Machine-learning estimates, not calculations

- PtTe(0001) [R-3m]/KDyS2(0001) [R-3m] stack: ML-estimated r2SCAN+rVV10 (remark: this method failed a lab check: work of separation) interface separation energy 0.3 J/m^2
- La10Si8O3(10-10) [P6/mmm]/Pt(110) [Fm-3m] stack: ML-estimated r2SCAN+rVV10 interface separation energy 4.4 J/m^2
- W5Si3(101) [I4/mcm]/Rb2S(111) [Fm-3m] stack: ML-estimated r2SCAN+rVV10 (remark: this method failed a lab check: work of separation) interface separation energy 0.7 J/m^2
- MgPdF6(0001) [R-3]/FeP2(010) [Pnnm] stack: ML-estimated r2SCAN+rVV10 interface separation energy 3.3 J/m^2